Machine-learning estimates, not calculations

Compound	Space group	System	Method	Remark	Result
m-ZrO2	-	nearest-neighbor pair of a Mn interstitial and substitutional Ti on the Zr sublattice	ML-HSE06	shallow levels aren't counted	ε(+2/+1) − E_V 2.64 eV
alpha-quartz SiO2	P3221	sodium substituting for silicon next to a sodium atom at an interstitial site	ML-estimated HSE06	shallow levels aren't counted	-1/-2 ionization level above the VBM 3.78 eV